Estimates, from a fitted model

# ML-estimated elastic constant C11 [GPa]; ML-estimated bulk modulus [GPa]; ML-estimated linear thermal expansion coefficient [ppm/K]; ML-estimated formation enthalpy per atom [eV/atom]
Al1.77Pt2.23: 292 197 10.8 -1.0
AgFe6ClO12: 208 140 11.4 -1.4
Ba0.3Sr0.7F2: 109 64 20.2 -4.2
Mn6Tl6Si2O25: 219 146 8.0 -1.7
Ba3CuSb2O9: 189 109 11.3 -2.3
NaFePd2O4: 214 138 10.4 -1.2
Zn0.08Mg1.92MnO3: 273 156 11.3 -2.7
Mg2MnSn: 85 54 19.6 -0.18
Ca2O: 80 41.1 22.6 -2.1
MnC0.85N0.15O3: 175 97 14.0 -1.7
SbS: 47.8 26.8 20.2 -0.27
KLiAsF7: 37.9 21.0 29.7 -2.7
Rb2DyAgCl6 (No. 225): 45.5 25.1 24.8 -2.1
Rb3N: 17.8 10.1 39.9 0.08
Cu0.99Au0.01: 170 141 16.4 -0.01
BaMg0.6Nb0.4O3 (No. 221): 218 130 10.7 -3.1